ML-DFT-r2SCAN gives NiIrHf in P-62m, hexagonal a Poisson coefficient of 0.339. ML-r2SCAN+rVV10 gives Tc6H3Li2As3O7 in P2_1, monoclinic a Poisson coefficient of 0.270. ML-DFT-r2SCAN gives La4AuRu3 in Pmm2 a Poisson coefficient of 0.387. ML-r2SCAN+rVV10 predicts that ZrTe in Fm-3m, cubic has a Poisson coefficient of 0.329. ML-DFT-r2SCAN predicts that MoCu5O4 in C2/m, monoclinic has a Poisson coefficient of 0.389. ML-DFT-r2SCAN gives ZrTi3As2Sb2 in P3m1 a Poisson coefficient of 0.256. ML-DFT-r2SCAN predicts that MgNaAs in P6_3/mmc, hexagonal has a Poisson coefficient of 0.227. ML-r2SCAN+rVV10 predicts that BeI2 in Ibam, orthorhombic has a Poisson coefficient of 0.242. ML-DFT-r2SCAN predicts that Ir2Ca3O9 in R-3c, rhombohedral has a Poisson coefficient of 0.355. ML-DFT-r2SCAN predicts that NbNiRhMg in F-43m has a Poisson coefficient of 0.343. ML-DFT-r2SCAN predicts that Ti6NbIr5 in Cmmm has a Poisson coefficient of 0.321. ML-DFT-r2SCAN predicts that BiIn5 in Pmma, orthorhombic has a Poisson coefficient of 0.420. ML-r2SCAN+rVV10 gives Eu3Ba3Sb2P4 in P-62m, hexagonal a Poisson coefficient of 0.261. ML-DFT-r2SCAN predicts that FeW2Ta2 in I4/mmm, tetragonal has a Poisson coefficient of 0.319. ML-DFT-r2SCAN predicts that GaAuGe2 in Cmcm, orthorhombic has a Poisson coefficient of 0.365. ML-DFT-r2SCAN gives CuPr3Si3 in Imm2, orthorhombic a Poisson coefficient of 0.244.